Surrogate-model predictions

TiO2 (space group P42/mnm), Mo migration by the interstitial mechanism, rutile, charge +6; ML-HSE06; migration barrier: 1.29 eV
polar orthorhombic HfO₂, diffusion of interstitial Mn, doubly positive; estimated HSE06; migration barrier: 2.86 eV
zinc blende ZnSe, diffusion of interstitial Ti, triply positive; estimated r²SCAN; migration barrier: 1.44 eV
C54 TiSi₂, Pt–vacancy pair moving on the Si sublattice; surrogate r²SCAN; migration barrier: 1.48 eV
zinc blende CdTe, Ca–vacancy pair moving on the Cd sublattice, doubly negative; estimated r²SCAN; migration barrier: 1.29 eV
Ge (space group Fd-3m), Ti migration by the interstitial mechanism, diamond-cubic, charge 0; ML-estimated r²SCAN; migration barrier: 1.2 eV
ZnTe (space group F-43m), Be migration by the vacancy mechanism, zinc-blende, on Zn's site, paired with a vacancy of Zn, charge -2; surrogate r²SCAN; migration barrier: 1.48 eV
zinc blende BAs, Ba–vacancy pair moving on the B sublattice, doubly negative; ML-predicted HSE06; migration barrier: 3.97 eV
zinc blende ZnS, Ni–vacancy pair moving on the Zn sublattice, net charge 0; estimated r²SCAN; migration barrier: 1.55 eV
4H-SiC, Ta–vacancy pair moving on the Si sublattice, singly negative; ML-HSE06; migration barrier: 4.61 eV
Sc2O3 (space group Ia-3), Hf migration by the interstitial mechanism, bixbyite, charge +2; estimated r²SCAN; migration barrier: 2.07 eV
corundum Al₂O₃, Te–vacancy pair moving on the O sublattice, net charge 0; ML-estimated HSE06; migration barrier: 4.77 eV